Learned estimates of DFT results for known or invented materials (not first-principles results)

Formula, Space group, System, Method, Remark, Result
barium selenide, #225, "selenium-site antimony, in the growth that favours it most", ML-r2SCAN+rVV10 with HSE06 band edges, further charges may be stable, formation energy with the Fermi level at midgap 1.02 eV
antiferroelectric orthorhombic lead hafnate, -, lead-site silver, "an ML model of the study of a defect (r2SCAN, against HSE06's band edges)", further charges may be stable, mid-gap defect formation energy in the most favourable chemical-potential limit 0.29 eV